Estimates for ideal, clean interfaces

## ScSb(100) on top of YCu5(0001)
ML-predicted r²SCAN+rVV10 results
work of separation: 2.09 J/m²

## Rh(100) on top of tetragonal YSi2(001)
ML-predicted r²SCAN+rVV10 results
work of separation: 4.94 J/m²

## Fe(110) on top of KSnAs(10-10)
ML-predicted r²SCAN+rVV10 results
remark: this method failed a lab check: work of separation
work of separation: 1.51 J/m²

## ZrGe(001) on top of RuSi(100)
ML-predicted r²SCAN+rVV10 results
remark: this method failed a lab check: work of separation
work of separation: 2.89 J/m²

## ThRh3(111) on top of Nb3Pt(110)
ML-predicted r²SCAN+rVV10 results
work of separation: 4.46 J/m²

## CuSbS2(001) on top of Ba3In2O6(001)
ML-predicted r²SCAN+rVV10 results
work of separation: 0.54 J/m²

## Ra(110) on top of ZrGe(010)
ML-predicted r²SCAN+rVV10 results
work of separation: 1.58 J/m²

## cubic La(100) on top of Ni(111)
ML-predicted r²SCAN+rVV10 results
work of separation: 3.7 J/m²

## K2O(111) on top of MgAl2O4(100)
ML-predicted r²SCAN+rVV10 results
work of separation: 1.08 J/m²

## TiN(001)/B-terminated VB2(0001) interface
ML-predicted r²SCAN+rVV10 results
remark: this method has passed no lab check, and failed one on pairs that react
work of separation: 2.61 J/m²

## Hf2Si(001) on top of Ca3AsN(100)
ML-predicted r²SCAN+rVV10 results
remark: this method failed a lab check: work of separation
work of separation: 1.16 J/m²

## KNO3(11-20) on top of cubic ZnS(110)
ML-predicted r²SCAN+rVV10 results
work of separation: 0.31 J/m²